Surrogate-model predictions

When Zn on the Si sublattice immediately neighbouring the P-on-O substitution in α-quartz SiO2 is calculated with ML-predicted HSE06 (remark: shallow levels aren't counted), the transition level above valence band (-2/-3) is 6.05 eV.